Estimates for ideal, clean interfaces

With surrogate r²SCAN+rVV10, we obtain for ZrNi3 (0001) with a MgB2 (10-11) overlayer a separation work of 3.61 J/m².